Predictions of a model fitted to DFT for possibly hypothetical materials (not calculations):

Calculations on antiperovskite Ti₃AlC(110)/cubic InP(110) with ML-r²SCAN+rVV10 (remark: this method failed a lab check) yield a work of separation of 3.22 J/m².
Calculations on monoclinic SrBi₂O₄(100)/cubic SrTe(100), lattice match 2 with ML-r²SCAN+rVV10 (remark: this method failed a lab check) yield a work of separation of 0.28 J/m².
With ML-r²SCAN+rVV10, we obtain for B2 VTc(100)/cubic Si(100) (remark: this method failed a lab check) a work of separation of 4.60 J/m².
With ML-r²SCAN+rVV10, we obtain for cubic LaH₂(111)/trigonal Sm₂O₂S(0001) (remark: this method failed a lab check) a work of separation of 1.07 J/m².
Calculations on pyrite-type CuS₂(100)/D88 Ti₅Si₃(10-10) with ML-r²SCAN+rVV10 (remark: this method failed a lab check) yield a work of separation of 4.41 J/m².
Calculations on P-4m2 AlInAs2(100) [zincblende (110)] on P21/m PbTi3O7(100) with ML-r²SCAN+rVV10 (remark: this method failed a lab check) yield a work of separation of 0.75 J/m².
With ML-r²SCAN+rVV10, we obtain for Pnma LaAsTe(001) on P-4m2 Si3Ge(112) [diamond structure (110)] (remark: this method failed a lab check) a work of separation of 1.25 J/m².
With ML-r²SCAN+rVV10, we obtain for I4/mmm In(101) on Pbcn Rh2S3(100) (remark: this method failed a lab check) a work of separation of 1.43 J/m².
Calculations on hexagonal TaS₂(0001)/trigonal GaAsO₄(0001) with ML-r²SCAN+rVV10 (remark: this method failed a lab check) yield a work of separation of 0.33 J/m².
With ML-r²SCAN+rVV10, we obtain for orthorhombic SrH₂(001)/orthorhombic Si₂N₂O(110) (remark: this method failed a lab check) a work of separation of 2.05 J/m².
Calculations on pyrite-type PdSb₂(110)/trigonal AgScSe₂(10-10) with ML-r²SCAN+rVV10 (remark: this method failed a lab check) yield a work of separation of 0.95 J/m².
Calculations on orthorhombic PbZrO₃(001)/cubic TiN(100) with ML-r²SCAN+rVV10 (remark: this method failed a lab check) yield a work of separation of 2.46 J/m².
With ML-r²SCAN+rVV10, we obtain for orthorhombic NbB(111)/hexagonal AcBr₃(10-11) (remark: this method failed a lab check) a work of separation of 0.80 J/m².
Calculations on α-Th(110)/cubic BAs(110) with ML-r²SCAN+rVV10 (remark: this method failed a lab check) yield a work of separation of 2.47 J/m².
With ML-r²SCAN+rVV10, we obtain for trigonal NiTe₂(0001)/tetragonal Nb₄O₅(201) (remark: this method failed a lab check) a work of separation of 1.29 J/m².
With ML-r²SCAN+rVV10, we obtain for Pm-3m CoAl(110) on Fd-3m Ge(100), fit 2 (remark: this method failed a lab check) a work of separation of 2.40 J/m².
With ML-r²SCAN+rVV10, we obtain for F-43m BeS(110) on Fm-3m Al(111), fit 2 (remark: this method failed a lab check) a work of separation of 0.57 J/m².
Calculations on hexagonal Nb₂AlC(0001)/orthorhombic BaGeO₃(001) with ML-r²SCAN+rVV10 (remark: this method failed a lab check) yield a work of separation of 1.36 J/m².
Calculations on hexagonal Cr₂AlC(0001)/monoclinic Al₂O₃(100) with ML-r²SCAN+rVV10 (remark: this method failed a lab check) yield a work of separation of 1.18 J/m².
With ML-r²SCAN+rVV10, we obtain for CaCu5-type ThIr₅(0001)/hexagonal Ru(0001) (remark: this method failed a lab check) a work of separation of 5.76 J/m².
Calculations on tetragonal NbPd₃(001)/hexagonal Ru(10-11), lattice match 3 with ML-r²SCAN+rVV10 (remark: this method failed a lab check) yield a work of separation of 5.55 J/m².
With ML-r²SCAN+rVV10, we obtain for I4/mcm CuAl2(110) on P4/mcc TaTe4(100) (remark: this method failed a lab check) a work of separation of 0.82 J/m².
With ML-r²SCAN+rVV10, we obtain for α-Ga(001)/zinc-blende ZnTe(110) (remark: this method failed a lab check) a work of separation of 0.59 J/m².
With ML-r²SCAN+rVV10, we obtain for Fm-3m Yb(111) on P63mc ZnO(0001)B, fit 2 (remark: this method failed a lab check) a work of separation of 3.62 J/m².